CaMo2S11Se2 [P21/c, monoclinic] / ML-r2SCAN+rVV10 / effective mass (holes) 3 mₑ
Ag4Rb3K9S8 [R-3c, rhombohedral] / ML-r2SCAN+rVV10 / effective mass (holes) 13 mₑ